Machine-learning estimates, not calculations

{"compound": "film of ScAl3(100) (Pm-3m) on FeAs2(101) (Pnnm)", "method": "ML-predicted r2SCAN+rVV10", "remark": "this method failed a lab check: work of separation", "separation work [J/m²]": 2.78}